A fitted model's guesses for materials that may not exist (not first-principles results).

| Formula | Space group | Case | Functional | Remark | Result |
|---|---|---|---|---|---|
| I4/mcm Ta2Ni(101) on P-3m1 CaMg2As2(0001) | - | - | ML-r²SCAN+rVV10 | this method failed a lab check | W_sep 2.29 J/m2 |
| CrGeTe₆ | C2/m, no. 12 | - | ML-r²SCAN+rVV10 | - | shear modulus G 14.2 GPa |
| AlAs/InₓGa₁₋ₓAs (x = 0.3125) interface, coherently strained to (001)-oriented In₀.₄₃₇₅Al₀.₅₆₂₅P | - | - | ML-HSE06+SOC | this method failed a lab check | electron barrier from AlAs into In₀.₃₁₂₅Ga₀.₆₈₇₅As -0.38 eV |
| amorphous Si₀.₆₅Al₀.₂₇Ca₀.₀₈O₁.₇₈₅ | - | - | ML-r²SCAN with HSE06's shift | a learned potential made the glass; this method failed a lab check | estimated optical band gap (Tauc) 6.79 eV |
| CaSc₂Te₄ | Fd-3m, no. 227 | point defect Hᵢ | an ML model of the study of a defect (r²SCAN+rVV10, against HSE06's band edges) | further charges may be stable | formation energy of the defect with the Fermi level at mid-gap, under growth conditions that favour it 1.65 eV |
| Ru | Fm-3m | dilute Pd solute | ML-r²SCAN | - | ΔH_sol (elemental solute reference) 0.64 eV |
| La₁₀C₄I₁₅ | P-1, no. 2 | - | ML-r²SCAN+rVV10 | - | E_form -1.49 eV per atom |
| MgAlB6 | Cmce | (311) surface | ML-r²SCAN | - | E_vac − E_VBM 4.28 eV |
| Ba₂SiSe₄ | Ama2, no. 40 | pair of Si_Ba and Ba_Si antisite defects, charge: 0 | ML-r²SCAN+rVV10 | - | E_f (close antisite pair) 4.18 eV |
| CrB₄(001) (Pnnm) contact on HfZrO₄(001) (P2₁) [ferroelectric hafnia (100)] | - | - | ML-r²SCAN+rVV10 with HSE06 band edges | this method failed a lab check | Schottky barrier height for electrons 1.70 eV |
| PbHfO3/KTa0.75Nb0.25O3 on CaSnO3(001) | - | - | an ML model of a dielectric-dependent hybrid+SOC | this method failed a lab check | electron barrier from PbHfO₃ into KTa₀.₇₅Nb₀.₂₅O₃ -0.56 eV |
| Ti₄AuSbAs₂ | Imm2, no. 44 | - | ML-r²SCAN | - | Drude plasma frequency 2.12 eV |
| ZrCo₂B₂ | I4/mmm, no. 139 | interstitial B diffusion, path: the easiest | ML-r²SCAN on a learned potential's paths | - | diffusion barrier 1.65 eV |
| Ba₃Cu₄P₂ | P-3m1, no. 164 | - | ML-r²SCAN+rVV10 | - | shear modulus G 21.0 GPa |
| YPt5Ga | P4/mmm | - | ML-r²SCAN | - | shear modulus G 67 GPa |
| PbTiO₃(100) (P4mm) covered by Ti(0001) (P6₃/mmc) | - | - | ML-r²SCAN+rVV10 | this method failed a lab check | W_sep 3.30 J/m2 |
| amorphous Zr₀.₅₉Y₀.₄₁O₁.₇₉₅ | - | - | ML-r²SCAN with HSE06's shift | a learned potential made the glass; this method failed a lab check | estimated optical band gap (Tauc) 5.20 eV |
| Hf2Co25B10Te | Immm | - | ML-GGA-PBEsol | - | shear modulus G 131 GPa |
| interface between Fe(110) and wurtzite-type AlN(10−10) | - | - | ML-r²SCAN+rVV10 | this method failed a lab check | W_sep 2.79 J/m2 |
| Ag6Zn2B | Fm-3m | neutral Zn vacancy, Zn-rich | ML-r²SCAN | - | ΔEf 0.62 eV |
| BiTi on amorphous HfO₂, interfacial oxygen 7 nm⁻² | - | - | ML-r²SCAN | a learned potential made the glass; this method failed a lab check | effective gate work function φm,eff 4.03 eV |
| LiInRh4O8 | F-43m | - | ML-r²SCAN | - | shear modulus G 49 GPa |
| Zr₃NiSn₃ | C2/m, no. 12 | - | ML-HSE | - | estimated VBM–CBM gap 0.00 eV |
| amorphous SiO2/HfO2 with an oxide layer of 50% Eu and 50% Ce | - | - | ML-r²SCAN | a learned potential made the glass; this method failed a lab check; the HfO2 is largely crystalline | Vth shift -0.457 V |
| amorphous Ta₀.₅₇Hf₀.₂₂Al₀.₂₁O₂.₁₈ | - | - | ML-r²SCAN with HSE06's shift | a learned potential made the glass; this method failed a lab check | estimated optical band gap (Tauc) 4.83 eV |
| SrCa₂Se₃ | P-3m1, no. 164 | point defect Y_{Ca} | ML-r²SCAN+rVV10 with HSE06 band edges | further charges may be stable | trap level Et − Ev (0/+) 2.91 eV |
| Ag₂SiS₃ | C2/c, no. 15 | (11-1) surface plane, from the bulk band edges | ML-HSE | - | E_vac − E_VBM 6.15 eV |
| interface between Ru(0001) and B-terminated CuAl2-type Ta₂B(001) | - | - | ML-r²SCAN+rVV10 | this method failed a lab check | W_sep 5.46 J/m2 |
| Zn₂Ga₃CrO₈ | R-3m, no. 166 | - | ML-r²SCAN+U | - | E_form -2.13 eV per atom |
| PdSn₄/InGaP₂(001) interface | - | - | ML-r²SCAN with HSE06 band edges | this method failed a lab check | Schottky barrier height for electrons 0.91 eV |
| MgFePa₂O₇ | P-1, no. 2 | - | ML-r²SCAN+U and HSE06 | - | static k value 20.6 |
| Ta₈Nb₄Al₂Cu₃SnS₂₅ | P-6m2, no. 187 | - | ML-r²SCAN | - | shear modulus G 40.5 GPa |